LiCaBi (space group Pnma) by ML-r²SCAN+rVV10 → predicted band gap Eg 0.8 eV
Rh2CoS4(100) surface (space group C2/m) by an ML model of the study of adsorption in HSE06+D4 (starting from r²SCAN's structures) → ΔE_ads of H (HSE06-D4) -1.0 eV
a-Se-S-Ge-Te (26 at.% S, 25 at.% Ge and 22 at.% Te, balance Se) by ML-r²SCAN+rVV10 (remark: a learned potential made the glass) → tensile modulus 16 GPa
Mo3Ga on a HfO2 substrate, with 4.5 O/nm² at the interface by ML-DFT (r2SCAN) (remark: a learned potential made the glass) → unrelaxed interfacial separation energy per unit area 2.8 J/m^2
Mg2GaAlO5 (space group Ima2) by ML-hybrid DFT (HSE06) → ion-clamped dielectric constant 3.1
PbWO4(001)–Pt3Sn(111) interface by ML-r²SCAN+rVV10 with HSE06 band edges → n-type Schottky barrier 1.8 eV
Ba2CuGe2O7 (space group P-421m) by ML-DFT (r2SCAN) → average linear thermal expansion coefficient at room temperature 10 ×10⁻⁶ K⁻¹
Pm-3m CuAu3(110) on Pnma YScO3(001) by ML-r²SCAN+rVV10 with HSE06 band edges (remark: this method failed a lab check) → n-type Schottky barrier 3.9 eV
Ta2O5(100)–Ba(110) interface by ML-r²SCAN+rVV10 (remark: this method failed a lab check) → work of separation W_sep 1.6 J/m^2
Mg2Sn2As3P (space group C2), Co atom occupying a Mg lattice site by ML-r²SCAN+rVV10 with HSE06 band edges (remark: further charges may be stable) → ε(+/0) − Ev 0.1 eV
Ir alloyed with Pd (T = 600 K) by ML-DFT (r2SCAN) → intergranular segregation free energy -0.3 eV
Zn4TlAl5S12 (space group P1), (001) surface by ML-DFT (r2SCAN) → surface energy γ 0.5 J/m^2
F-43m CuBr(110) on I-42d AgGaSe2(110) by ML-r²SCAN+rVV10 (remark: this method failed a lab check) → work of separation W_sep 0.6 J/m^2
Ti3InN(100) contact on monoclinic Al2O3(100) by ML-r²SCAN+rVV10 with HSE06 band edges (remark: this method failed a lab check) → n-type Schottky barrier 1.7 eV
La3Al on a ZrO2 substrate by ML-DFT (r2SCAN) (remark: a learned potential made the glass; this method failed a lab check) → effective work function (EWF) 3.6 eV
ordered In0.125Al0.875Sb (space group F-43m), Al–In antisite pair, charge: 0 by ML-DFT (r2SCAN) → ΔE for site exchange of a nearby atom pair -0.1 eV
cadmium pyrotantalate (space group C2/m) by ML-DFT (r2SCAN) (remark: without LO-TO splitting) → highest-frequency Γ mode without LO–TO splitting 932 cm^-1
film of ZrSiO4(100) on RbHoS2(0001) by ML-r²SCAN+rVV10 with HSE06 band edges (remark: 4f levels left out) → valence band step from RbHoS2 to ZrSiO4 -5.5 eV
Cs4KCuSb2 (space group R-3m) by ML-hybrid DFT (HSE06) → predicted band gap Eg 1.5 eV
Ba2CaMg (space group P4/mmm) by ML-DFT (r2SCAN) → bulk modulus B0 13 GPa
LaCoGe(100) surface (space group P213) by ML-DFT-PBEsol → surface energy γ 1.3 J/m^2
amorphous hafnium aluminum magnesium oxide (Hf0.35Al0.33Mg0.32O1.515) by ML-r²SCAN+rVV10 (remark: a learned potential made the glass) → tensile modulus 143 GPa
In3SbS2(310) surface (space group Cc), from the bulk band edges by ML-r²SCAN+rVV10 → IP 5.0 eV
Ag3NbSe2O2 (space group Cmm2), Se vacancy by ML-DD-RSH-CAM (remark: further charges may be stable) → ε(+/0) − Ev 0.8 eV
Sr4BiSbO (space group P-4m2) by ML-r²SCAN+rVV10, without spin-orbit coupling, over all directions → electron effective mass m* 0.25 m0
SrCaIn4As4 (space group P-3m1), V_Ca migration, ion charge: 1, path: the easiest by ML-r²SCAN+rVV10 on a learned potential's paths → E_mig 1.9 eV
P4/mmm CoPt(101) on Pnma BaH2(100) by ML-r²SCAN+rVV10 with HSE06 band edges (remark: this method failed a lab check) → n-type Schottky barrier 1.5 eV
amorphous Ta0.6B0.4Te2.1 on 4H-SiC by ML-r²SCAN with hybrid band edges (remark: a learned potential made the glass; this method failed a lab check) → conduction band step from 4H-SiC to Ta0.6B0.4Te2.1 0.5 eV
La2AlGe2 (space group C2/m) by ML-DFT (r2SCAN) → bulk modulus B0 66 GPa
junction between Ga0.5Al0.5As and Al0.5625In0.4375As, (001) orientation, at the in-plane lattice constant of In0.375Al0.625As by ML-HSE06 + SOC (remark: this method failed a lab check) → valence band step from In0.4375Al0.5625As to Al0.5Ga0.5As 0.1 eV
P-6m2 TaN(10-10) on Fddd Ag2SeO4(111) by ML-r²SCAN+rVV10 with HSE06 band edges (remark: this method failed a lab check) → n-type Schottky barrier 0.4 eV
Fr2Cd3Ag7BiCl6F12 (space group P-1) by ML-DFT (r2SCAN) → E_f -1.7 eV/atom